Values estimated by a neural network for materials that may not exist (not first-principles results).

[ML-HSE06] boron phosphide (BP) [P6₃/mmc, hexagonal], (112̄0)-oriented surface, from the bulk band edges: VBM depth below vacuum = 5.53 eV